Surrogate-model predictions for real and hypothetical materials

- Al<sub>3</sub>Ca<sub>3</sub>NbO<sub>14</sub>Si<sub>2</sub> (space group P321), Mg atom occupying an Al lattice site: ML-r²SCAN with HSE06 band edges (remark: further charges may be stable) transition level ε(0/1−) measured from the VBM 1.60 eV
- AgHf<sub>7</sub>O<sub>16</sub> (space group P1), interstitial O, defect formation energy minimized over growth conditions: ML-r²SCAN with HSE06 band edges (remark: further charges may be stable) formation energy (E<sub>F</sub> = E<sub>g</sub>/2) 2.23 eV
- Si0.96875Sn0.03125/In0.4375Ga0.5625P on Si(001): ML-HSE06 with spin–orbit coupling (remark: this method failed a lab check) hole barrier from Si<sub>0.96875</sub>Sn<sub>0.03125</sub> into In<sub>0.4375</sub>Ga<sub>0.5625</sub>P 0.07 eV
- calcium magnesium orthosilicate (space group Imma): ML-r²SCANh static k value 9.9
- Mg<sub>2</sub>Sc<sub>3</sub>Sn (space group P4/mmm): ML-r2SCAN intraband plasma frequency 3.08 eV
- amorphous Si71Ti29 oxide: an ML model of a learned potential mass per unit volume 2.52 g/cm^3
- Ge<sub>6</sub>Ti<sub>2</sub>V (space group C222): ML-r2SCAN mean linear CTE at 300 K 12.1 ppm/°C
- AsIn<sub>2</sub>P (space group P-4m2), C atom occupying an In lattice site: ML-DD-RSH-CAM (remark: further charges may be stable) transition level ε(0/1−) measured from the VBM 0.86 eV
- SrCa4Al5Sn (space group P-6m2): ML-r2SCAN electrical resistivity at 300 K 47 μΩ cm
- H<sub>2</sub>LiP<sub>3</sub> (space group P6<sub>1</sub>22): ML-r2SCAN electron effective mass m* 0.64 m₀
- Ta<sub>2</sub>N<sub>3</sub>/Ge stack: ML-r²SCAN with hybrid band edges (remark: a learned potential made the glass; this method failed a lab check) conduction band discontinuity (Ta<sub>2</sub>N<sub>3</sub> relative to Ge) 0.97 eV
- (11-1)-oriented C<sub>2</sub>Mo<sub>2</sub>Nb surface (space group C2/c): ML-r²SCAN+rVV10 WF 3.88 eV